crystal; symmetry; case; method; energy to exchange two nearby atoms [eV]
TaNbTe4; P1; Nb and Ta on each other's sites, charge: 0; ML-r2SCAN; 0.06
BaCu4Te3; Cmcm; Ba and Cu on each other's sites, charge: 0; ML-r2SCAN+rVV10; 3.52
PdRh; Pmma; Pd and Rh on each other's sites, charge: 0; ML-r2SCAN; -0.04
orthorhombic gadolinium aluminate (GdAlO₃); Pnma; single Al ↔ Gd site swap, charge: 0; ML-r2SCAN; 5.27
orthorhombic manganese mononitride (MnN); Pmma; single Mn ↔ N site swap, charge: 0; ML-r2SCAN; 6.07
triclinic SrCa₂Al₃Cl₅F₁₀; P1; single Ca ↔ Al site swap, charge: 0; ML-r2SCAN+U; 2.31
monoclinic Al₂Ru₂O₇; C2/m; single Al ↔ Ru site swap, charge: 0; ML-r2SCAN; 0.91
Ti4InGe7; I-4m2; In and Ge on each other's sites, charge: 0; ML-r2SCAN; 0.51
monoclinic Tl₃Sc₂CrSe₆; C2/m; single Tl ↔ Cr site swap, charge: 0; ML-r2SCAN+rVV10; 1.75
NdCuTe2; P21/c; Nd and Te on each other's sites, charge: 0; ML-r2SCAN; 5.19
orthorhombic Ni₁₄BH₇Pt₁₄W₄; Fmmm; single H ↔ Pt site swap, charge: 0; ML-r2SCAN; 0.80
Ga7Ag; Fm-3m; Ag and Ga on each other's sites, charge: 0; ML-r2SCAN; -0.18
tetragonal Co₃Ni₁₂Bi; P4/mmm; single Co ↔ Bi site swap, charge: 0; ML-r2SCAN; 0.07
cubic LuW; Fd3̄m; single Lu ↔ W site swap, charge: 0; ML-r2SCAN; 1.91
ortho-II YBCO6.5; -; single Ba ↔ Y site swap, charge: 0; ML-r2SCAN; 1.65
tetragonal PrMn₂Ge₂; I4/mmm; single Ge ↔ Mn site swap, charge: 0; ML-r2SCAN; 2.59